## rhombohedral Sb$_2$(SO$_4$)$_3$ in R$\bar{3}$c, temperature: 300
ML-r²SCAN results
average LTC at 300 K excluding isotope scattering, from r2SCAN Boltzmann transport calculations: 0.64 W/m·K

## non-crystalline HfO$_2$-TiO$_2$-ZrO$_2$ (30 mol% TiO$_2$ and 18 mol% ZrO$_2$, balance HfO$_2$)
ML-r²SCAN results
remark: a learned potential made the glass
DC dielectric constant: 22.5